ML-r2SCAN+rVV10 with HSE06 band edges gives the Ag(001)/CaZrO3(001) interface an n-SBH of 2.01 eV.